Predictions of a model fitted to DFT for real and hypothetical materials (not simulated directly):

When V9H9Au2OF (space group P-1) is calculated with ML-r²SCAN+rVV10, the predicted energy gap is 0.00 eV.